# Approximate values from a learned model (not first-principles results)

[ML-r2SCAN] InRa₃N₃ in Pnma, temperature: 300: r2SCAN-BTE orientationally averaged lattice thermal conductivity at room temperature in the isotopically pure limit = 0.97 W/m·K
[ML-r2SCAN] HgNd₆Ge₂S₁₄ in P1, temperature: 300 K: phonon thermal conductivity of the isotopically pure crystal = 1.31 W/m·K
[ML-r2SCAN+rVV10] Hg2W3Se2S3O3 in P21: r2SCAN-BTE orientationally averaged lattice thermal conductivity at room temperature in the isotopically pure limit = 5.6 W/m·K
[ML-r2SCAN+rVV10] Li4SnSe4 in Pnma: r2SCAN-BTE orientationally averaged lattice thermal conductivity at room temperature in the isotopically pure limit = 1.53 W/m·K
[ML-r2SCAN+U] PbLi₁₀Si₂O₁₀ in C2/m, temperature: 300 K: phonon thermal conductivity of the isotopically pure crystal = 2.24 W/m·K
[ML-r2SCAN+rVV10] InYbCaSe₄ in Pnma, temperature: 300 K: phonon thermal conductivity of the isotopically pure crystal = 2.04 W/m·K
[ML-r2SCAN+rVV10] Ga₃In₃As₂Se₃S₃ in Fd3̄m, temperature: 300 K: phonon thermal conductivity of the isotopically pure crystal = 1.94 W/m·K
[ML-r2SCAN] Ca₅Sr₉Ba₆Se₂₀ in P4̄2m: r2SCAN-BTE orientationally averaged lattice thermal conductivity at room temperature in the isotopically pure limit = 3.6 W/m·K
[ML-r2SCAN+rVV10] In₃AsP₂ in Imm2, temperature: 300: r2SCAN-BTE orientationally averaged lattice thermal conductivity at room temperature in the isotopically pure limit = 39 W/m·K
[ML-r2SCAN+rVV10] In₂PbBr₄ in C2/m: r2SCAN-BTE orientationally averaged lattice thermal conductivity at room temperature in the isotopically pure limit = 0.41 W/m·K
[ML-r2SCAN+U] NiAl₂MgY₂O₈ in Cm, temperature: 300 K: phonon thermal conductivity of the isotopically pure crystal = 5.9 W/m·K
[ML-r2SCAN+rVV10] BaCd7SiTe2Se8 in Cmcm, temperature: 300: r2SCAN-BTE orientationally averaged lattice thermal conductivity at room temperature in the isotopically pure limit = 0.41 W/m·K
[ML-r2SCAN+rVV10] Ga₃InSe₄ in P3m1: r2SCAN-BTE orientationally averaged lattice thermal conductivity at room temperature in the isotopically pure limit = 11.8 W/m·K
[ML-r2SCAN+rVV10] ZrMn₂S₆ in C2/m, temperature: 300 K: phonon thermal conductivity of the isotopically pure crystal = 11.9 W/m·K
[ML-r2SCAN] Na₂SrCaP₂O₈ in C2/c, temperature: 300 K: phonon thermal conductivity of the isotopically pure crystal = 1.44 W/m·K
[ML-r2SCAN] Co₂B₄O₉ in C2/m: r2SCAN-BTE orientationally averaged lattice thermal conductivity at room temperature in the isotopically pure limit = 42 W/m·K
[ML-r2SCAN+rVV10] LiInS2 in I-42d, temperature: 300: r2SCAN-BTE orientationally averaged lattice thermal conductivity at room temperature in the isotopically pure limit = 9.2 W/m·K
[ML-r2SCAN] Hg₃In₆Zr₂Pr₄S₂₂ in Fd3̄m, temperature: 300: r2SCAN-BTE orientationally averaged lattice thermal conductivity at room temperature in the isotopically pure limit = 1.05 W/m·K
[ML-r2SCAN] Zn₄KSbO₇ in P6₃mc, temperature: 300 K: phonon thermal conductivity of the isotopically pure crystal = 4.8 W/m·K
[ML-r2SCAN] K2PbOTe in P-1, at 300 K: phonon thermal conductivity of the isotopically pure crystal = 0.76 W/m·K
[ML-r2SCAN] CaTm2S4 in P2/m: r2SCAN-BTE orientationally averaged lattice thermal conductivity at room temperature in the isotopically pure limit = 5.8 W/m·K
[ML-r2SCAN] tristrontium aluminate in I4/mmm, temperature: 300 K: phonon thermal conductivity of the isotopically pure crystal = 8.7 W/m·K
[ML-r2SCAN] Ca6N3F2Br in P-3m1: r2SCAN-BTE orientationally averaged lattice thermal conductivity at room temperature in the isotopically pure limit = 4.3 W/m·K
[ML-r2SCAN+rVV10] Hg₃In₆Ge₃TeSe₈ in Cc, temperature: 300: r2SCAN-BTE orientationally averaged lattice thermal conductivity at room temperature in the isotopically pure limit = 0.39 W/m·K
[ML-r2SCAN] Sr₃Sc₂O₆ in R3̄c, temperature: 300 K: phonon thermal conductivity of the isotopically pure crystal = 3.6 W/m·K
[ML-r2SCAN+rVV10] Cs4Mg3MnAs4 in C2/m, at 300 K: phonon thermal conductivity of the isotopically pure crystal = 1.47 W/m·K
[ML-r2SCAN] InCa₂AsN₄ in P2₁: r2SCAN-BTE orientationally averaged lattice thermal conductivity at room temperature in the isotopically pure limit = 8.4 W/m·K
[ML-r2SCAN+U+rVV10] ZrCrIn₂F₈ in P1̄, temperature: 300 K: phonon thermal conductivity of the isotopically pure crystal = 1.17 W/m·K
[ML-r2SCAN] InRa₃Sb₃ in Pnma, temperature: 300: r2SCAN-BTE orientationally averaged lattice thermal conductivity at room temperature in the isotopically pure limit = 0.77 W/m·K
[ML-r2SCAN] YLaAs₂O₈ in I4̄m2, temperature: 300 K: phonon thermal conductivity of the isotopically pure crystal = 7.1 W/m·K
[ML-r2SCAN] MgCrRhS4 in Imma, at 300 K: phonon thermal conductivity of the isotopically pure crystal = 21.4 W/m·K
[ML-r2SCAN] rubidium tetrafluoroaluminate in C2/c, temperature: 300 K: phonon thermal conductivity of the isotopically pure crystal = 2.33 W/m·K